Surrogate-model predictions

monoclinic HfO2 [P21/c], Ag_Hf-N_i complex / ML-HSE06 (remark: shallow levels aren't counted) / E(0/-1) − E_VBM: 2.12 eV
4H-SiC, substitutional carbon on the silicon sublattice paired with tellurium on the carbon site / surrogate HSE06 / binding energy (positive if they attract) (C_Si(0) + Te_C(+2) → C_Si–Te_C(+2)): 1.45 eV
α-Al2O3, B_Al substitution beside Al substituting for O / ML-estimated HSE06 / binding energy (positive if they attract) (Al_O(0) + B_Al(0) → Al_O–B_Al(0)): 2.33 eV